About these data: all values are estimated by a machine-learned model of the named method and are neither calculated nor measured. Some random noise has been added.

For the relaxed work of adhesion of an interface holding Cr at 2.4 atoms per nm² between Al(111) and HfO2(001) (tetragonal zirconia structure) (remark: not checked against measurements), ML-r2SCAN yields 1.2 J/m2.
For a system consisting of a single B atom replacing Si at an interface site in the V/SiGe(001) stack (remark: an idealized interface), the ML-r2SCAN bulk-to-interface transfer energy (dopant energy at the best interface site minus that in the semiconductor) is -0.35 eV.
Using ML-r2SCAN, we find that the segregation energy per atom (most stable interface position minus a position inside the semiconductor) for Mg on a host lattice site at the Si(001) face beneath a layer of Ca (remark: an idealized interface) is about -2.5 eV.
This section concerns one W atom in an interstitial position where MoNi3 (relaxed from COD 1522820) meets Si(110) (remark: an idealized interface), whose best-site segregation energy (interface minus semiconductor interior) in ML-r2SCAN is -2.17 eV.
